The following values are all machine-learning estimates of the named functional's results, rather than calculations or measurements. Some random noise has been added.

Within ML-predicted HSE06, the pair binding energy for Au substituting for Zr with one Sb atom in place of a host Si atom as its nearest neighbour in ZrSiO4 (remark: all defects neutral) comes to 4.3 eV.
ML-predicted HSE06 pair stabilization energy (energy saved by combining two neutral defects into a neutral complex) for Al2O3 (R-3c) with Sb on the O sublattice sitting right next to a single Re atom replacing Al: 1.70 eV.
The value we adopt for the ML-predicted HSE06 pair stabilization energy (energy saved by combining two neutral defects into a neutral complex) of Fe occupying one B site adjacent to Sb on the N sublattice in BN (P63/mmc) is 2.9 eV.
The ML-predicted HSE06 prediction for the association energy (energy released on pairing, with all species neutral) of Se at a site normally held by O next to Te on the O sublattice in orthorhombic Si2N2O is about -0.4 eV.
ML-predicted HSE06 | the nearest-neighbour configuration of one Sb atom in place of a host O atom and one La atom in place of a host Mg atom in MgO | binding energy (separated minus paired, all defects neutral) | about 4.2 eV
[ML-predicted HSE06] The complex binding energy (sum of the two neutral formation energies minus that of the neutral pair) for the first-neighbour pair formed by the Ba-on-Ti substitution and a single N atom replacing O in TiO2 (I41/amd) is 1.19 eV.
For the nearest-neighbour pair of an interstitial vanadium atom and the F interstitial in zinc-blende GaSb, we find the ML-predicted HSE06 pair binding energy (neutral charge states, negative if unbound) to be about 1.4 eV.
Method: ML-predicted HSE06; property: pairwise binding energy; structure: vanadium substituting for Zn directly beside Nb at a site normally held by Zn in zinc-blende ZnS (remark: all defects neutral); value: 2.3 eV.
For Hf at an interstitial site and interstitial vanadium in adjacent positions in the CdTe lattice (remark: all defects neutral), the ML-predicted HSE06 pairwise binding energy is about 2.3 eV.
Checked the ML-predicted HSE06 neutral-pair binding energy (positive when the pair is more stable than its separate neutral parts) for a complex of one Pt atom in an interstitial position and Ba occupying one Ga site at nearest-neighbour separation in wurtzite GaN and got 2.5 eV.
